ML estimates for known or invented materials (not first-principles results):

According to ML-r2SCAN+rVV10, cubic C(110) on tetragonal MoO2(001) (remark: this method failed a lab check) has a work of separation W_sep of 2.95 J/m2. At the ML-r2SCAN+rVV10 level, F-43m ZnSe(100) on I41/a CaWO4(112) (remark: this method failed a lab check) shows a work of separation W_sep of 0.64 J/m2. According to ML-r2SCAN+rVV10, FeSe2(101) on InP(110) (remark: this method failed a lab check) has a work of separation W_sep of 0.78 J/m2. According to ML-r2SCAN+rVV10, KBr(100) on Li2S(110) (remark: this method failed a lab check) has a work of separation W_sep of 0.27 J/m2. According to ML-r2SCAN+rVV10, Mo(110) on Mg2Si(110) (remark: this method failed a lab check) has a work of separation W_sep of 2.91 J/m2. According to ML-r2SCAN+rVV10, Fd-3m Ag2MoO4(110) on P3221 SiO2(10-11), fit 2 (remark: this method failed a lab check) has a work of separation W_sep of 2.23 J/m2. According to ML-r2SCAN+rVV10, I41/amd TiO2(101) on Pnma SnSe(100) (remark: this method failed a lab check) has a work of separation W_sep of 0.33 J/m2. According to ML-r2SCAN+rVV10, Fm-3m NaBr(100) on Ia-3 La2O3(110) (remark: this method failed a lab check) has a work of separation W_sep of 0.50 J/m2. According to ML-r2SCAN+rVV10, Ba2ZnN2(001) on BaZnO2(0001) (remark: this method failed a lab check) has a work of separation W_sep of 1.64 J/m2. At the ML-r2SCAN+rVV10 level, NbIr(101) on Al4C3(0001) (remark: this method failed a lab check) shows a work of separation W_sep of 2.17 J/m2. At the ML-r2SCAN+rVV10 level, Pd(111) on HfSe2(0001) (remark: this method failed a lab check) shows a work of separation W_sep of 1.18 J/m2. According to ML-r2SCAN+rVV10, Li2S(111) on Bi2O2S(021) (remark: this method failed a lab check) has a work of separation W_sep of 0.61 J/m2. According to ML-r2SCAN+rVV10, Tm(0001) on LaH2(110) (remark: this method failed a lab check) has a work of separation W_sep of 1.59 J/m2. At the ML-r2SCAN+rVV10 level, Nb(110) on Li2S(111) (remark: this method failed a lab check) shows a work of separation W_sep of 0.71 J/m2. According to ML-r2SCAN+rVV10, Pnma CaH2(011) on I-42m Cu2WS4(001) (remark: this method failed a lab check) has a work of separation W_sep of 0.37 J/m2. At the ML-r2SCAN+rVV10 level, WS2(0001) on hexagonal ZnS(10-10) (remark: this method failed a lab check) shows a work of separation W_sep of 0.29 J/m2.